Estimates, from a fitted model

# ML-estimated lattice thermal conductivity [W/(m K)]
SrNiS₂, 2.57
SrMg₂Bi₂, 4.03
PrAlSn, 4.40
AgCdAlSe3, 1.04
ErPtN, 7.4
orthorhombic BaMgSe₂ [Pmc2₁], 1.59
Mn₃Ge₂S₂, 3.59
Cl₂FeTe, 1.92
RbGdNb₄HgO₁₃, 1.39
Na₉Sr₃AlSb₆, 0.83
Ag0.79InZn0.21Se2 [I-42d], 0.71
Eu2ZnSn2, 1.33
ZrNiTe3, 2.31
Ca₃.₇₅Er₀.₂₅Pb₃, 0.91
cubic Al₃Sc₀.₇₂Y₀.₂₈ [Pm3̄m], 10.0
SiAsSe₃, 1.70